Machine-learning estimates for real and hypothetical materials

ML-r2SCAN predicts that ZnRh₂Pt (P4mm) has a plasma frequency of 5.11 eV.